Surrogate-model predictions

P6/mmm YGa2(0001) on Pm-3n Nb3Te(111) by ML-predicted r²SCAN+rVV10 → work of separation 3.54 J/m²
film of Nb₃Au(110) on LiPb(112̄0) by ML-predicted r²SCAN+rVV10 → work of separation 2.39 J/m²
Fm-3m Ba2MgWO6(100) on Pm-3m KZnF3(100) by ML-predicted r²SCAN+rVV10 → work of separation 2.15 J/m²
P4/nmm ZrSiSe(001) on P63mc AlN(10-10) by ML-predicted r²SCAN+rVV10 (remark: this method failed a lab check: work of separation) → work of separation 0.52 J/m²
film of TiSi(110) on CaZnF₄(001) by ML-predicted r²SCAN+rVV10 (remark: this method failed a lab check: work of separation) → work of separation 1.01 J/m²
film of Cu(111) on MgAu(110) by ML-predicted r²SCAN+rVV10 → work of separation 2.54 J/m²
film of HfB₂(101̄1) on ThRh₃(100) by ML-predicted r²SCAN+rVV10 → work of separation 5.22 J/m²
film of NiSb(101̄0) on Sr₃P₂O₈(011̄5) by ML-predicted r²SCAN+rVV10 (remark: this method failed a lab check: work of separation) → work of separation 0.37 J/m²